Machine-learning estimates, not calculations

monoclinic Ga$_{2}$O$_{3}$, Cl$_{\mathrm{O}}$-Li$_{\mathrm{Ga}}$ complex / ML-estimated HSE06 (remark: shallow levels aren't counted) / (1+/2+) level relative to the valence band maximum 0.63 eV